Machine-learning estimates, not calculations

film of tetragonal CuAl2(211) on trigonal Sc2C(0001) / ML-predicted r2SCAN+rVV10 / work of separation 2.84 J/m²
Pm-3m Ti3InN(110) on Fd-3m ZnGa2O4(110) / ML-predicted r2SCAN+rVV10 (remark: this method failed a lab check: work of separation) / work of separation 3.68 J/m²
film of hexagonal MoN(10-10) on tetragonal ZrO2(001) / ML-predicted r2SCAN+rVV10 (remark: this method failed a lab check: work of separation) / work of separation 2.06 J/m²
film of γ′-Cu3Al(001) on trigonal GaPO4(0001) / ML-predicted r2SCAN+rVV10 (remark: this method failed a lab check: work of separation) / work of separation 1.89 J/m²
film of orthorhombic KO(110) on cubic RuSi(110) / ML-predicted r2SCAN+rVV10 / work of separation 1.47 J/m²
film of tetragonal ZrSiSe(001) on cubic CrN(100) / ML-predicted r2SCAN+rVV10 (remark: this method failed a lab check: work of separation) / work of separation 0.67 J/m²
film of cubic TmMg(100) on monoclinic ZnSiO3(110) / ML-predicted r2SCAN+rVV10 (remark: this method failed a lab check: work of separation) / work of separation 2.79 J/m²
film of orthorhombic Ag3Sn(001) on tetragonal CuAu(001) / ML-predicted r2SCAN+rVV10 / work of separation 2.6 J/m²
film of tetragonal Co2B(110) on hexagonal Zr5Al3C(0001) / ML-predicted r2SCAN+rVV10 / work of separation 4.58 J/m²
film of orthorhombic ZrGe2(010) on tetragonal MoO2(001) / ML-predicted r2SCAN+rVV10 / work of separation 2.42 J/m²
film of bcc Li(111) on rhombohedral AlF3(10-11) / ML-predicted r2SCAN+rVV10 (remark: this method failed a lab check: work of separation) / work of separation 1.62 J/m²
film of cubic BaF2(110) on rock-salt LiF(100) / ML-predicted r2SCAN+rVV10 / work of separation 0.37 J/m²
V(110)–B-ended NbB2(0001) interface / ML-predicted r2SCAN+rVV10 (remark: this method has passed no lab check, and failed one on pairs that react) / work of separation 6.03 J/m²
Pnma FeB(110) on F-43m ScNiSb(100) / ML-predicted r2SCAN+rVV10 (remark: this method failed a lab check: work of separation) / work of separation 2.5 J/m²
film of pyrochlore Bi2Ir2O7(111) on NaTl-type LiGa(111) / ML-predicted r2SCAN+rVV10 / work of separation 2.23 J/m²
film of rhombohedral NiS(11-20) on α-Ti3SiC2(0001) / ML-predicted r2SCAN+rVV10 / work of separation 4.12 J/m²